Surrogate-model predictions (not calculations):

Q: What does ML-HSE give for Li2In2SeO3 (I4/mmm)?
A: The estimated direct band gap is 2.03 eV.

Q: What does ML-r²SCAN give for Ba2ScVO6 (Fm-3m)?
A: The estimated direct band gap is 1.65 eV.

Task: estimate the ML-HSE result for C11H9N5OS (P-1).
Answer: estimated direct band gap 3.53 eV

Q: What does ML-HSE give for Ba5P2O2 (Ima2)?
A: The estimated direct band gap is 1.91 eV.

Task: estimate the ML-r²SCAN result for KCa2ReO6 (Pc).
Answer: estimated direct band gap 2.63 eV

Q: What does ML-r2SCAN+U give for CsCo(SeO4)2 (P-1)?
A: The estimated direct band gap is 1.64 eV.

Task: estimate the ML-HSE result for TlLaO3 (Ibca).
Answer: estimated direct band gap 2.22 eV

Q: What does ML-r²SCAN give for Sr2NbMoN5 (Cmc21)?
A: The estimated direct band gap is 2.01 eV.

Task: estimate the ML-HSE result for LiAuSnO4 (Pmc21).
Answer: estimated direct band gap 3.19 eV

Q: What does ML-r²SCAN give for Ca4Sc7Ta7Nb7CO48 (P4_2nm)?
A: The estimated direct band gap is 0.58 eV.

Q: What does ML-r²SCAN give for TlY(SeO4)2 (P-3m1)?
A: The estimated direct band gap is 4.76 eV.

Task: estimate the ML-r2SCAN+rVV10 result for O5H12N2S (C2/c).
Answer: estimated direct band gap 6.01 eV

Q: What does ML-PBE0 give for Sr3Ga2O6 (R-3)?
A: The estimated direct band gap is 5.28 eV.

Task: estimate the ML-r2SCAN+U result for CuFeTi2O6 (P4_2/nmc).
Answer: estimated direct band gap 0.70 eV

Task: estimate the ML-r²SCAN result for BaLaReN4 (P21/m).
Answer: estimated direct band gap 2.77 eV

Task: estimate the ML-r2SCAN+rVV10 result for ZnIn3Y3SnN8 (P1).
Answer: estimated direct band gap 1.26 eV

Q: What does ML-r2SCAN+rVV10 give for N7H5FeF2O3 (P2_1/c)?
A: The estimated direct band gap is 1.43 eV.

Task: estimate the ML-HSE result for Ba4SiTeSe (I2_12_12_1).
Answer: estimated direct band gap 1.06 eV

Q: What does ML-r²SCAN give for Na2LiFeF6 (P21/c)?
A: The estimated direct band gap is 2.84 eV.

Task: estimate the ML-HSE result for SrRaPF (R3m).
Answer: estimated direct band gap 2.01 eV

Q: What does ML-HSE give for Ba2SrMg8Ta2O16 (Pmm2)?
A: The estimated direct band gap is 5.13 eV.

Task: estimate the ML-r2SCAN+rVV10 result for kesterite Cu2BeSnSe4.
Answer: estimated direct band gap 0.48 eV

Q: What does ML-HSE give for Ba7Ti(BO3)6 (P2/m)?
A: The estimated direct band gap is 4.46 eV.

Q: What does ML-HSE give for CaMgZnN2 (P-3m1)?
A: The estimated direct band gap is 2.25 eV.